Estimates for ideal, clean interfaces

We ran surrogate r2SCAN+rVV10 on P6/mmm NbAu2(10-10) on R-3m Bi2Te2Se(0001) (remark: this method failed a lab check: work of separation) and found that its work of separation is 1.8 J/m².

When Fm-3m Co2MnSn(110) on Pm-3m BaSnO3(110) is calculated with surrogate r2SCAN+rVV10 (remark: this method failed a lab check: work of separation), the work of separation is 2.2 J/m².

When tetragonal Th2N2Te(103) grown on rhombohedral La2GeI2(0001) is calculated with surrogate r2SCAN+rVV10, the work of separation is 0.3 J/m².

We ran surrogate r2SCAN+rVV10 on Cmcm ScSi(001) on Fm-3m Ac(111) and found that its work of separation is 1.8 J/m².

When tetragonal CaWO4(112) grown on cubic CdF2(111) is calculated with surrogate r2SCAN+rVV10, the work of separation is 1.1 J/m².

We ran surrogate r2SCAN+rVV10 on cubic Ag(111) grown on tetragonal TeO2(110) (remark: this method failed a lab check: work of separation) and found that its work of separation is 0.6 J/m².

We ran surrogate r2SCAN+rVV10 on cubic RuAl(100) grown on cubic YSe(100) and found that its work of separation is 3 J/m².

We ran surrogate r2SCAN+rVV10 on Pm-3m Ba3SnO(110) on R-3m KLaO2(10-14) (remark: this method failed a lab check: work of separation) and found that its work of separation is 0.5 J/m².

When hexagonal Ni3N(11-21) grown on tetragonal Mn2Au(110) is calculated with surrogate r2SCAN+rVV10, the work of separation is 3.3 J/m².

We ran surrogate r2SCAN+rVV10 on hexagonal MoC(10-10) grown on tetragonal Ag2ZnSnS4(103) (remark: this method failed a lab check: work of separation) and found that its work of separation is 1.6 J/m².

We ran surrogate r2SCAN+rVV10 on rhombohedral NaLuS2(0001) grown on orthorhombic MoO3(100) and found that its work of separation is 0.6 J/m².

When tetragonal ZrSiSe(001) grown on tetragonal RbAlF4(001) is calculated with surrogate r2SCAN+rVV10 (remark: this method failed a lab check: work of separation), the work of separation is 0.2 J/m².